trigonal BeInAlSiS6 (P31), neutral Si vacancy (VSi), silicon-rich environment | ML-DFT (r2SCAN) | defect formation enthalpy ΔHf 4.01 eV
Ca3Al3InSe9 (P-1) | ML-r2SCAN+rVV10 | formation energy per atom -1.43 eV atom⁻¹
Sc3RhInGa2Ge2 (Amm2) | ML-DFT (r2SCAN) | ħω_p 2.70 eV
CaRh2GaGe (P4/nmm) | ML-DFT (r2SCAN) | bulk modulus B0 126 GPa
cobalt (0001) bonded to dinickel boride (112) | ML-r2SCAN+rVV10 (remark: this method failed a lab check) | W_sep 4.27 J/m2
As in Mo at 600 K | ML-DFT (r2SCAN) | GB segregation free energy -1.23 eV
In0.375Ga0.625As0.8125P0.1875/InAs0.5625P0.4375 heterojunction, coherently strained to (001)-oriented GaAs0.25Sb0.75 | ML-HSE06 + spin-orbit coupling (remark: this method failed a lab check) | ΔEv (first layer relative to the second layer) 0.26 eV
triclinic FrLaAgF7 (P-1) | ML-DFT (r2SCAN) | low-frequency dielectric constant 8.9